# Output of a DFT surrogate for real and hypothetical materials (not calculations)

With ML-r2SCAN+rVV10, we obtain for the interface between Ni(001) and CeO2(110) (remark: this method failed a lab check) a work of separation W_sep of 2.0 J/m2.
With ML-r2SCAN, we obtain for SrBiGaTiO6 in Pc, no. 7 an estimated band gap of 3.3 eV.
With ML-r2SCAN+rVV10, we obtain for a dilute Ag dopant in carbon in P6_3/mmc, no. 194 an E_sol relative to the pure solute element of 7.6 eV.
With ML-r2SCAN+rVV10, we obtain for CsCdCl3 in P63/mmc a conduction-band effective mass of 0.4 m_0.
With ML-HSE06, we obtain for Th on Cd's site in CdAlSbS in R3m (remark: further charges may be stable) a charge-state transition level (+/0) referenced to the VBM of 1.0 eV.
With ML-r2SCAN, we obtain for melt-quenched amorphous AlYOx (Al:Y = 75:25) (remark: a learned potential made the glass) a DC dielectric constant of 11.
With ML-r2SCAN, we obtain for MoBi on amorphous HfO2 (remark: a learned potential made the glass; this method failed a lab check) a gate electrode EWF of 4.2 eV.
Calculations on a (110)-oriented ZrFe4Zn surface in F-43m, no. 216 with ML-RPBE yield a C adsorption energy (RPBE) of 1.1 eV.
With ML-r2SCAN, we obtain for the gallium–tellurium anti-site defect pair in BiGaTeO6 in P312, no. 149 (charge: 0) a formation energy of a close antisite pair of 1.9 eV.
With ML-r2SCAN+U, we obtain for V2FeSe3S3 in P1 (remark: without LO-TO splitting) a top zone-centre optical mode of 419 cm^-1.
With ML-r2SCAN, we obtain for F2IrCu4Sc3 in P-4m2, no. 115 an enthalpy of formation of -1.3 eV/atom.
Calculations on a hydrogen interstitial defect (H_i) in CuHg2InS4 in Pmn2_1, no. 31 (under the most favorable growth conditions for the defect) with ML-r2SCAN with HSE06 band edges (remark: further charges may be stable) yield a defect formation energy at mid-gap of 0.8 eV.
With ML-r2SCAN+U, we obtain for Sm2FeGeO6 in P-1, no. 2 a mh of 13 m_0.
Calculations on La2Zr2O7(110) covered by Zr5Ge3(10-10) with ML-r2SCAN+rVV10 (remark: this method failed a lab check) yield a work of separation W_sep of 1.5 J/m2.
Calculations on BaCu2Cl7F in P3_221, no. 154 with ML-r2SCAN yield a bulk modulus K of 15 GPa.
Calculations on Dy2Pt5O13 in P-1, no. 2 with ML-r2SCAN+rVV10 yield an enthalpy of formation of -1.5 eV/atom.
Calculations on BiGe2SbO8 in Cmmm with ML-HSE06 yield an estimated band gap of 2.1 eV.
Calculations on a (001)-oriented yttrium monoselenide surface in I4_1md, no. 109 with ML-r2SCAN+rVV10 yield a surface energy σ of 1.0 J/m2.
Calculations on a (001)-oriented Ta8Mn3CrCo3Mo surface in P4/mmm, no. 123 with an ML model of the study of adsorption in HSE06+D4 (starting from r2SCAN's structures) yield a ΔE_S* (HSE06+D4) of -3.7 eV.
With ML-r2SCAN, we obtain for CuInTeO6 in P4_2nm, no. 102 an electronic contribution to the dielectric constant of 7.5.
With ML-r2SCAN+rVV10, we obtain for melt-quenched amorphous Se0.66Nb0.24Mo0.08Sb0.02 (remark: a learned potential made the glass) a Young modulus of 37 GPa.
With ML-r2SCAN, we obtain for a (01-15)-oriented Sc2B2O surface in R-3m, no. 166 a vacuum work function of 3.2 eV.
With ML-r2SCAN, we obtain for La2ScGaO6 in P2_1/c, no. 14 a mh of 2.2 m_0.
With ML-r2SCAN+rVV10 with HSE06 band edges, we obtain for the interface between Re(0001) and WO3(−101) a φBn of 0.0 eV.
With ML-HSEsol, we obtain for NaPbBiSe3 in P-3m1, no. 164 an estimated band gap of 1.1 eV.
With ML-r2SCAN+rVV10, we obtain for monolayer MoTe2 in contact with CoSi2(111) a work of separation without relaxation of 0.4 J/m2.
Calculations on a hydrogen interstitial defect (H_i) in RbHfGaW2Au2O13 in C2/m, no. 12 with ML-HSE06 (remark: further charges may be stable) yield a charge-state transition level (0/-) referenced to the VBM of 3.1 eV.
Calculations on Cs2Sn2O3 in R32, no. 155 with ML-HSE06 yield an estimated band gap of 2.1 eV.
With ML-HSE06, we obtain for CuAlGeSiBi4 in I-4, no. 82 an estimated band gap of 0.0 eV.
Calculations on the (101) surface of InHfSbS5 in Pnma with ML-r2SCAN+rVV10 yield a surface energy σ of 0.3 J/m2.
With ML-r2SCAN with HSE06 band edges, we obtain for an aluminum-for-hafnium substitution (AlHf) in ordered Hf0.75Zr0.25O2 in P-1, no. 2 (remark: further charges may be stable) a charge-state transition level (0/-) referenced to the VBM of 1.1 eV.
Calculations on an amorphous Ca2Sm2O5/4H-SiC stack with ML-r2SCAN with hybrid band edges (remark: a learned potential made the glass; this method failed a lab check; 4f levels left out) yield a ΔEc (insulator relative to the semiconductor) of -0.5 eV.